magnesium silicon phosphide (MgSiP₂) (I4̄2d), (001) face | ML-r2SCAN | surface energy 1.2 J/m²
Ag15PtTa15NbO48 (P1), (-311) surface | ML-r2SCAN | surface energy 1.0 J/m²
La7Al3 (Immm), (105) surface | ML-PBEsol | surface energy 0.9 J/m²
C12H12F5NO4Ti (P-1), (112) surface | ML-r²SCAN+rVV10 | surface energy 0.1 J/m²
MgPt₃Ga₃ (112̄0) (R3̄) | ML-r2SCAN | surface energy 1.2 J/m²
Li3Sc3ZrS8 (R-3m), (10-14) surface | ML-r²SCAN+rVV10 | surface energy 0.6 J/m²
Cs₃LaBr₆ (010) (C2/c) | ML-r²SCAN+rVV10 | surface energy 0.2 J/m²
La2Pd3ZnP4 (P-4m2), (101) surface | ML-r2SCAN | surface energy 1.0 J/m²